Estimates, from a fitted model

# ML-estimated hardness [GPa]; ML-estimated Debye temperature Θ_D [kelvin]
trigonal Mg₂.₉₉Y₀.₀₁Sb₁.₉Bi₀.₁ (P-3m1) is 0.62 219
FeClNiPd is 2.0 245
Ti₂Si is 14 591
OsP is 13 376
Pd2Au is 1.3 232
Cu₂Pt is 3.3 317
AlAgGe₂S₄ is 2.2 257
Ta₀.₁₄V₀.₈₆C is 32 843
cubic Al₀.₉₂₂Si₀.₀₁₀₄Ni₀.₉₇₄Ge₀.₀₉₃₆ (Pm-3m) is 3.6 477
SrYCuO3 is 5.6 356
YAl₃Sb₄ is 3.4 254
La₄ReGe₄ is 4.5 251
La₀.₁Ho₂.₉VO₇ is 9 414
Hf0.63Ni0.37Ge2 is 4.8 339
Fe₀.₉₈Pt₀.₀₂ is 2.7 448
Zr₀.₈₄Ti₁.₁₆O₄ is 9 614
Co₄SiC₄ is 12 589
monoclinic SrAl₄S₇ (Pc) is 3.8 328
MgTa₄Fe₂O₁₃ is 9 462
cubic Na₀.₈₅Li₀.₁₅F (Fm-3m) is 0.79 493
HfTaTiVZr is 3.7 197
Ta₀.₉₉Re₀.₀₁ is 1.2 255
Dy2Ge2S7 is 3.1 271
hexagonal Hf₂MnTi₃ (P6₃/mmc) is 4.7 269
Ti1.95Cr1.05 (Fd-3m) is 4.3 385
Tb₅Zn₂In₄ is 3.0 235
Sr(BrO3)2 is 1.9 257
CuPt₁.₁Rh₀.₉Se₄ is 2.7 214
Zn₁.₀₄Cu₂.₁Si₀.₄₈Sn₀.₀₄₈Ge₀.₄₃₂Se₄ is 3.1 266
Ho3Al is 1.7 202
Li₃Pr₃Si₅Ge₂ is 5.3 381
Ho₀.₀₇₆₉Co₀.₀₁₆₃Fe₀.₃₉₁₄Ga₀.₅₁₅₄ is 6.4 373